Machine-learning estimates for materials that may not exist (not simulated directly)

ML-HSE06, on the structure from r2SCANh predicts that InSbO4 (P21/c) has a HSE06 electronic dielectric constant of 3.9.
ML-r²SCAN predicts that CaSe2O3·2H2O (No. 14) has a r2SCAN electronic dielectric constant of 3.0.
ML-HSE06 gives CaLaAuTe2Se (No. 63) a high-frequency dielectric constant of 9.
ML-HSE06, on the structure from r2SCAN+rVV10 gives Sb2TeS2 (No. 156) a HSE06 electronic dielectric constant of 19.
ML-r²SCAN predicts that BaNa2V4O12 (No. 125) has a high-frequency dielectric constant of 3.2.
ML-r2SCAN and r2SCAN+rVV10 gives Si3P4 (No. 121) a high-frequency dielectric constant of 11.
ML-r²SCAN predicts that Sr4Al3In4GaTe16 (P4/nbm) has a r2SCAN electronic dielectric constant of 7.8.
ML-r²SCAN gives Ra2CaMoO6 (No. 87) a r2SCAN electronic dielectric constant of 4.6.
ML-HSE06 gives Nd2GaInO6 (No. 12) a high-frequency dielectric constant of 4.2.
ML-r²SCAN gives SmHF2 (No. 6) a r2SCAN electronic dielectric constant of 3.2.
ML-HSE06 gives CaMn2(BO3)2 (No. 148) a high-frequency dielectric constant of 3.1.
ML-r²SCAN predicts that Ag2ZnSnS4 (No. 31) has a r2SCAN electronic dielectric constant of 6.7.
ML-r²SCAN predicts that In2GeS (I-42d) has a r2SCAN electronic dielectric constant of 12.
ML-r²SCAN predicts that LaSc5N6 (No. 12) has a high-frequency dielectric constant of 11.
ML-HSE06 gives PdO2 (No. 2) a high-frequency dielectric constant of 8.
ML-HSE06 predicts that Mg3Si5As6 (No. 146) has a high-frequency dielectric constant of 9.
ML-r²SCAN gives Mg3Zn2O5 (No. 12) a high-frequency dielectric constant of 3.6.
ML-r²SCAN predicts that Pb2MgWO6 (No. 62) has a r2SCAN electronic dielectric constant of 5.6.
ML-r2SCANh predicts that FrNa2TaSe4 (I-42m) has a high-frequency dielectric constant of 3.9.
ML-r2SCANh gives SrYAgTe3 (No. 43) a high-frequency dielectric constant of 7.5.
ML-HSE06 predicts that La2TeO6 (No. 64) has a high-frequency dielectric constant of 3.8.
ML-r²SCAN gives GaAlSe3 (No. 2) a high-frequency dielectric constant of 5.7.
ML-r²SCAN predicts that CoC6N6H3 (No. 162) has a r2SCAN electronic dielectric constant of 2.6.
ML-r²SCAN predicts that Li3Ca4PaSn2S12 (R-3) has a r2SCAN electronic dielectric constant of 5.4.